- amorphous Se$_{61}$S$_{21}$As$_{18}$: ML-HSE06 (remark: a learned potential made the glass) estimated gap without tail states 2.31 eV
- amorphous Te$_{83}$Ge$_9$Si$_8$: ML-HSE06 (remark: a learned potential made the glass) estimated gap without tail states 1.30 eV